Output of a DFT surrogate:

Compound & Symmetry & Functional & Heat of formation [eV per atom] \\
\hline
Ca$_6$La$_3$In$_5$CuRu$_7$ & P$\bar{4}$m2 & ML-r²SCAN & -0.2 \\
HfGe4 & P-3m1 & ML-r²SCAN & -0.1 \\